Machine-learned estimates follow: all values approximate what the named method would give, and none is a calculation or measurement. Some random noise has been added.

Checked the ML-estimated HSE Eb for neutral pair from neutral constituents (isolated defects minus complex) for the F–O complex (F_{S}–O_{i}) in 2H-molybdenum(IV) sulfide (P63/mmc, #194) and got 0.8 eV.
The ML-estimated r2SCAN+rVV10 functional places the work of separation (relaxed, with the impurity staying on whichever surface gives the lower energy) for InTaO4 (010) covered first with a sheet density of 8.0e14 sulfur atoms per cm² and then with Pt3Sn (111) (remark: this method failed a lab check: a work of adhesion's change between two substrates) at 0.46 J/m2.
Checked the ML-estimated r²SCAN relaxed separation work (lower of the values for leaving the impurity on the film or on the substrate) for CaF2 (111) coated with Pt3Sn (111), with 5.6 hydrogen atoms per square nanometre at the boundary (remark: not checked against measurements) and got 0.1 J/m2.
ML-estimated HSE | substitutional cobalt adjacent to substitutional manganese in diamond cubic silicon (Fd-3m) | E_bind (neutral pair from neutral constituents, positive means attraction) | 1.2 eV
Within the ML-estimated r²SCAN approximation, the interfacial work of separation (both surfaces relaxed, impurity retained by the one that binds it more strongly) for an interface holding sulfur at 1.08 monolayer coverage between Sn (100) and Ta2O5 (100) (remark: not checked against measurements) takes the value 0.0 J/m2.
Next is a substitutional gallium atom at the interface of Rh on SiGe (001) (remark: an idealized interface), where ML-estimated r²SCAN puts the segregation energy (energy change on moving the dopant from inside the semiconductor to its most stable interface site) at about -0.61 eV.
Here the solute segregation energy (energy with the dopant at its preferred interface site less that with it in the semiconductor) for one magnesium atom in place of a host Si atom at the boundary between Si (001) and a film of Hf2Cu (relaxed from COD 1524980) (remark: an idealized interface) is given by ML-estimated r²SCAN as -3.3 eV.
If ML-estimated r2SCAN+rVV10 is used for Ag (111) on Al-terminated Ti2AlC (0001) with 3.1 atoms of fluorine per square nanometre between them (remark: this method has passed no lab check, and failed one on pairs that react), the resulting relaxed work of separation is 1.82 J/m2.
The interface segregation energy that ML-estimated r²SCAN assigns to one boron atom in an interstitial position at the buried interface of BaSi-covered Ge (111) (remark: an idealized interface) is -2.49 eV.
According to ML-estimated HSE, the E_bind for neutral defects (isolated defects minus complex) for La_{Be}-Ptᵢ in wurtzite beryllium oxide (P6₃mc) equals about 2.30 eV.
The predicted binding energy E_b (positive if bound) for neutral defects for a single vacancy paired with the hafnium interstitial (V(Si)–Hf(i)) in Si-I, using ML-estimated HSE, is 3.1 eV.
Next is the F_Si–Zr_i center in silicon, where ML-estimated HSE puts the complex binding energy (> 0 is attractive) for neutral pair from neutral constituents at 2.49 eV.
[ML-estimated HSE] The binding energy of the complex (positive = bound) for neutral pair from neutral constituents for a Cl-for-O substitution next to Mo in an interstitial position in ZnO (zinc oxide) is -0.7 eV.
We report the ML-estimated r²SCAN bulk-to-interface transfer energy (dopant energy at the best interface site minus that in the semiconductor) for scandium at an interstitial site at the plane of contact between HfGe2 and Ge (001) (remark: an idealized interface) as about -2.6 eV.
